According to ML-DFT-r2SCAN, the (110) face of Zr2TaS2N3 in Cmcm has a valence band maximum below the vacuum level of 5.95 eV.

According to ML-DFT-r2SCAN, the (110) face of Ba2Sr2ZrGeO8 in P-1 has a valence band maximum below the vacuum level of 4.56 eV.

According to ML-r2SCAN+rVV10, the (100) face of RuGeSe4 in I-4 has a valence band maximum below the vacuum level of 5.38 eV.

At the ML-DFT-r2SCAN level, the (110) face of In4GeSe4 in Pa-3 shows a valence band maximum below the vacuum level of 5.59 eV.

At the ML-DFT-r2SCAN level, the (100) face of Zr3In2Cl8 in C2/m shows a valence band maximum below the vacuum level of 4.31 eV.

At the ML-DFT-r2SCAN level, the (201) face of Y6WO12 in C2/m shows a valence band maximum below the vacuum level of 6.12 eV.

According to ML-r2SCAN+rVV10, the (111) face of MgGePdS3O2 in C2 has a valence band maximum below the vacuum level of 5.99 eV.

According to ML-DFT-r2SCAN, the (10-1) face of KCa6NbGa2N8 in P21/m has a valence band maximum below the vacuum level of 2.66 eV.